Q: What does ML-r²SCAN give for La2SiO4Te [Pbcm]?
A: The mass per unit volume is 6.14 g cm⁻³.